Task: estimate the ML-r²SCAN+rVV10 result for rhombohedral Sn$_2$AuS [R-3m].
Answer: Fermi-level density of states 0.365 per eV per atom

Task: estimate the ML-DFT (r2SCAN) result for orthorhombic TaSrSi$_3$ [Cmcm].
Answer: interband ε$_2$ at 0.75 eV 33.8

Q: What does ML-hybrid DFT (HSE06) give for orthorhombic Tl$_2$TeO$_4$ [Fmmm]?
A: The estimated band-gap energy (incl. SOC) is 2.50 eV.

Q: What does ML-r²SCAN+rVV10 shifted to the HSE06 gap give for monoclinic Al$_2$CuSe$_3$Br [Cm]?
A: The direct absorption onset at α = 1 μm⁻¹ is 2.90 eV.

Q: What does ML-DFT (r2SCAN) give for triclinic Pd$_4$SrTe$_8$ [P1]?
A: The Fermi-level density of states is 0.370 per eV per atom.

Q: What does ML-DFT (r2SCAN) give for cubic Sn$_4$Rh$_4$In$_3$ [I-43m]?
A: The 550 nm reflectance is 53.8 %.

Task: estimate the ML-DFT (r2SCAN) result for tetragonal Ga$_4$Pd$_3$Rh [I4/mmm].
Answer: λ at the reflectance dip 503 nm

Q: What does ML-DFT (r2SCAN) give for BaNiRuP2 [I-4m2]?
A: The second-order elastic constant C$_{12}$ is 52 GPa.

Q: What does ML-r²SCAN+rVV10 give for triclinic TmInMgTeSe$_3$ [P1]?
A: The vibrational contribution to the free energy at 200 K is -6.2 meV/atom.

Q: What does ML-DFT (r2SCAN) give for ScO2Au [Pmmn]?
A: The second-order elastic constant C$_{13}$ is 97 GPa.

Q: What does ML-r²SCAN+rVV10 give for trigonal CaMg$_2$Bi$_2$(0001) covered by tetragonal V$_8$N(100)?
A: The shortest interfacial contact distance is 2.58 Å.

Task: estimate the ML-DFT (r2SCAN) result for La2O3 [P21/c].
Answer: estimated logarithmic volume derivative of the minimum direct bandgap 0.16 eV

Task: estimate the ML-r²SCAN+rVV10 result for orthorhombic ordered Cd$_{0.5}$Zn$_{0.5}$Te (110) [Pmc2$_1$].
Answer: estimated E$_g$,surf 1.41 eV

Q: What does ML-DFT (r2SCAN) give for MnNiGe [P-62m]?
A: The FM stabilisation energy against the most favourable competing order is 20 meV per magnetic atom.

Q: What does ML-DFT (r2SCAN) give for tetragonal Ca$_4$Mg$_2$Si$_9$Pt$_3$ [P-42$_1$m]?
A: The product of resistivity and mean free path is 26.6 ×10⁻¹⁶ Ω m².

Q: What does ML-DFT (r2SCAN) give for rhombohedral Hf$_7$Sr$_2$O$_{16}$ [R-3] (300 K)?
A: The lattice thermal conductivity κ$_l$ in the c direction is 6.2 W/m·K.

Q: What does ML-r²SCAN shifted to the HSE06 gap give for monoclinic SrB$_2$H$_8$ [P2/c]?
A: The real refractive index (589 nm) is 1.65.

Q: What does ML-DFT (r2SCAN) give for CaRu4P3 [P4/mmm]?
A: The minimum unscreened ħω_p over polarizations is 3.57 eV.

Q: What does ML-DFT (r2SCAN) give for hexagonal SnTi$_6$O [P6$_3$/m]?
A: The second-order elastic constant C$_{44}$ is 63.2 GPa.

Q: What does ML-r²SCAN shifted to the HSE06 gap give for monoclinic BaAgSrF$_6$ [C2/c]?
A: The real refractive index (589 nm) is 1.56.

Task: estimate the ML-r²SCAN + SOC result for monoclinic Sn$_2$TeS$_6$ [C2/m].
Answer: magnitude of the valence-band spin splitting 0.00 meV

Task: estimate the ML-DFT (r2SCAN) result for monoclinic Y$_2$H$_2$P$_2$O$_7$ [C2/c].
Answer: vibrational contribution to the free energy at 100 K 110.4 meV/atom

Task: estimate the ML-r²SCAN+rVV10 result for tetragonal CdZnTe$_2$(100) [zincblende (110)] covered by tetragonal ScPO$_4$(110).
Answer: dipole-induced potential shift at the interface 0.08 eV

Q: What does ML-r²SCAN+rVV10 give for cubic PrCd(111) covered by TiSi$_2$(010) (Cmcm)?
A: The shortest interfacial contact distance is 2.75 Å.

Task: estimate the ML-DFT (r2SCAN) result for Ta2NbP [P42/mmc].
Answer: mean interband ε″ (800–2500 nm) 49.4

Task: estimate the ML-r²SCAN+U result for orthorhombic Mg$_2$Cu$_2$O$_7$ [Fdd2].
Answer: band gap pressure coefficient -8 meV/GPa

Q: What does ML-DFT (r2SCAN) give for trigonal Ca$_{10}$P$_6$O$_{24}$S [P-3]?
A: The upper limit of the phonon spectrum is 1144 cm-1.

Q: What does ML-r²SCAN+rVV10 give for rhombohedral AuGaSe$_2$ [R-3m]?
A: The VB1–VB2 splitting is 0.044 eV.

Q: What does ML-DFT (r2SCAN) give for orthorhombic Ga$_4$NiLu [Cmcm]?
A: The daylight transmission at 10 nm thickness is 15.0 %.

Task: estimate the ML-r²SCAN+rVV10 shifted to the HSE06 gap result for triclinic Ir$_4$Ca$_4$Rb$_3$FrCl$_{24}$ [P-1].
Answer: direct absorption onset at α = 1 μm⁻¹ 3.09 eV

Q: What does ML-r²SCAN+rVV10 give for orthorhombic SrCl$_2$ [Pnma]?
A: The hole eff. mass (c direction) is 2.72 m0.

Task: estimate the ML-r²SCAN+U result for monoclinic V$_5$Sc$_2$Te$_{15}$ [Pc].
Answer: shear wave velocity 1.76 km s⁻¹